Approximate values from a learned model for possibly hypothetical materials (not simulated directly)

Mg1 N2 Sr2 [I4/mmm, tetragonal], (110) surface plane, from the bulk band edges by ML-r2SCAN => ionization potential 3.0 eV
Ba1 Cd1 Hf1 Te4 [Ama2, orthorhombic], (100) surface plane, from the bulk band edges by ML-r2SCAN+rVV10 => ionization potential 4.9 eV
TiV2O7 [Cm], (010) surface, from the bulk band edges by ML-HSE06 => ionization potential 9.0 eV
O4 Tc1 Zn2 [Imma, orthorhombic], (101) surface plane, from the bulk band edges by ML-HSE06 => ionization potential 5.1 eV
Zn2SnS4 [P-42m], (110) surface, from the bulk band edges by ML-r2SCAN+rVV10 => ionization potential 6.7 eV
Ag2 Ba2 Se3 [C2/m, monoclinic], (101) surface plane, from the bulk band edges by ML-r2SCAN => ionization potential 4.3 eV
Ba1 K2 Sn1 Te4 [Ama2, orthorhombic], (010) surface plane, from the bulk band edges by ML-HSE06 => ionization potential 4.3 eV
arsenic dioxide (AsO2) [Pnna, orthorhombic], (001) surface plane, from the bulk band edges by ML-HSE06 => ionization potential 8.0 eV